A fitted model's guesses for known or invented materials

crystal; symmetry; case; theory; remark; result
Al; Fm-3m, No. 225; Pt as a dilute alloying solute; ML-r2SCAN meta-GGA; -; enthalpy of dissolution of the solute from its elemental form -2.1 eV
Ba3MgP2O9; P63/mmc; O vacancy; ML-r²SCAN with HSE06 band edges; further charges may be stable; (0/+) defect level above the top of the valence band 2.8 eV
ScLuSbTe; P4/mmm, No. 123; neutral point defect v_{Te}, Te-rich; ML-r2SCAN meta-GGA; -; formation enthalpy 3.9 eV
SnZnCu6; C2/m, No. 12; -; ML-r2SCAN meta-GGA; -; predicted bandgap 0.0 eV
Sn3Rh4Ho2(001) slab; Cmce, No. 64; -; ML-r2SCAN meta-GGA; -; WF 4.0 eV
SiTi3Hg6; P63/mcm, No. 193; neutral point defect v_{Ti}, Ti-rich; ML-r2SCAN meta-GGA; -; formation enthalpy 1.2 eV
CoSi2 contact to AlGaN2(10-10); -; -; ML-r2SCAN meta-GGA; -; interfacial energy per unit area (γ_int) 1.9 J/m2
Ba3P2S7(112) slab; Pnma, No. 62; from the bulk band edges; ML-HSE06 hybrid DFT; -; VBM depth below vacuum 5.6 eV